ML-DFT (r2SCAN) predicts that N$_3$ReSr (No. 39) has a shear modulus of 31.0 GPa.
ML-DFT (r2SCAN) gives Ba$_4$O$_{12}$ReScW (No. 160) a shear modulus of 66 GPa.
ML-DFT (r2SCAN) gives AsMg$_{15}$O$_{48}$Si$_{16}$ (No. 8) a shear modulus of 108 GPa.
ML-DFT (r2SCAN) gives O$_{32}$Sc$_{15}$Sn (No. 8) a shear modulus of 60 GPa.